Properties predicted by machine learning (not calculations):

* cubic Si(111)/orthorhombic perovskite GdGaO₃(001), lattice match 2: ML-r2SCAN+rVV10 with HSE06 band edges (remark: 4f levels left out) valence offset (film less substrate) 3.85 eV
* cubic BeSe(111)A/tetragonal AlInAs₂(100) [zincblende (110)], lattice match 2: ML-r2SCAN+rVV10 with HSE06 band edges valence offset (film less substrate) -0.99 eV
* triclinic HfZrO₄(110) [baddeleyite (110)]/high-temperature BaGeO₃(001): ML-r2SCAN+rVV10 with HSE06 band edges valence offset (film less substrate) 1.11 eV
* tetragonal InGaP₂(112) [zincblende (110)]/tetragonal WO₃(001): ML-r2SCAN+rVV10 with HSE06 band edges valence offset (film less substrate) 1.97 eV